formula; space group; case; functional; remark; IP [eV]
Rb3Fe2S4; Pnma; (011) surface, from the bulk band edges; ML-r²SCAN+rVV10; -; 3.6
RbYTeSe (11-20) surface; R3m; from the bulk band edges; ML-DFT-r2SCAN; -; 4.3
Li₂Se (010) surface; Cmcm; from the bulk band edges; ML-DFT-r2SCAN; -; 5.2
FrK₄F₅ (11-1) surface; C2/m; from the bulk band edges; ML-DFT-r2SCAN; -; 5.8
Nd₃SnAlS₇ (11-20) surface; P6₃; from the bulk band edges; ML-DFT-HSE06; 4f levels left out; 4.4
Mg₄ZnO₅ (201) surface; C2/m; from the bulk band edges; ML-DFT-r2SCAN; -; 5.3
NiSeO₄ (131) surface; Cmcm; from the bulk band edges; ML-r²SCAN+U; -; 8.6
K₂LiAlP₂ (101) surface; Ibam; from the bulk band edges; ML-r²SCAN+rVV10; -; 3.7